MnAs contact to α-Ga2O3 (0001) by ML-r2SCAN => interfacial energy 1.98 J/m2
RuB2 contact to BP (110) by ML-r2SCAN => interfacial energy 2.09 J/m2
ReB2 contact to O-terminated diamond (111) by ML-r2SCAN => interfacial energy -3.34 J/m2
Nb3Os contact to AlSb (001) by ML-r2SCAN => interfacial energy 0.88 J/m2
TiB2 contact to AlAs (001) by ML-r2SCAN => interfacial energy 2.38 J/m2
LaSi2 contact to GaN (000-1) by ML-r2SCAN => interfacial energy 0.49 J/m2
CuS2 on O-terminated diamond(001) by ML-r2SCAN => interfacial energy -0.98 J/m2
HfB2 contact to BeTe (110) by ML-r2SCAN => interfacial energy 2.00 J/m2
Hf3Rh5 contact to Ge (110) by ML-r2SCAN => interfacial energy 0.62 J/m2
La5Si3 on 6H-SiC(000-1) by ML-r2SCAN => interfacial energy 1.52 J/m2
NiAl contact to Cd2SeTe (001) by ML-r2SCAN => interfacial energy 1.25 J/m2
YPt2 contact to InAs (110) by ML-r2SCAN => interfacial energy 0.37 J/m2
AuIn2 on AlGaN2(10-10) by ML-r2SCAN => interfacial energy 1.78 J/m2
La2Sn5 contact to AlSb (001) by ML-r2SCAN => interfacial energy 0.00 J/m2
NbAu2 on InGaP2(110) by ML-r2SCAN => interfacial energy 0.99 J/m2
RhPb2 contact to GaN (0001) by ML-r2SCAN => interfacial energy 1.51 J/m2